Estimates from a network trained on simulations (not first-principles results):

| formula | theory | interfacial energy per unit area (γ_int) [J m-2] |
|---|---|---|
| Nb3Os in contact with ZnTe(110) | ML-DFT-r2SCAN | 1.13 |
| ScNiGa2 in contact with AlSb(001) | ML-DFT-r2SCAN | 0.68 |